# ML estimates for real and hypothetical materials (not simulated directly)

With ML-r²SCAN+rVV10, we obtain for Li–As metallic glass (72 at.% Li and 28 at.% As) (remark: a learned potential made the glass) an energy of formation of -0.72 eV/atom.
With ML-DFT-r2SCAN, we obtain for SeZr2Rh3 in Immm a predicted bandgap energy of 0.00 eV.
With ML-DFT-r2SCAN, we obtain for amorphous aluminum silicon oxynitride (Al0.65Si0.35O1.436N0.16) (remark: a learned potential made the glass) a ΔEf of -2.83 eV/atom.
With ML-DFT-r2SCAN, we obtain for Al2Rh3 in I4/mmm a plasma frequency of 5.13 eV.